Rough figures, taken from calculations and perturbed at random.

According to approximate hybrid DFT (HSE06), the (+1/0) donor level above the valence band for Al on Sc's site next to Mg on Sc's site in cubic Sc2O3 (Ia-3) (remark: the host may rearrange around Al_Sc–Mg_Sc(+1)) equals about 0.3 eV.
We report the approximate hybrid DFT (HSE06) Em in the (0 0 1) plane for Hf migration by the vacancy mechanism in La2O3 (P-3m1, hexagonal, on La's site, paired with a vacancy of La, charge -2) as about 1.41 eV.
Here the pair binding energy for neutral pair from neutral constituents (energy released on pairing) for Ga on Zr's site next to N on O's site in monoclinic ZrO2 (P21/c) is given by approximate hybrid DFT (HSE06) as 2.3 eV.
In the case of the Ti_Zr–O_i pair in monoclinic ZrO2, the metastable (0/-1) acceptor level above the valence band from approximate DFT (r2SCAN) is 1.7 eV.
The Ec(film) - Ec(substrate) for P-3m1 CaMg2Sb2(0001) on P-421m BaS3(101), according to approximate r2SCAN+rVV10 with HSE06 band edges, is about -0.21 eV.
Method: approximate hybrid DFT (HSE06); property: metastable (-2/-3) triple acceptor level below the conduction band; structure: the N_O–Va_Al pair in rhombohedral LaAlO3; value: 3.1 eV.
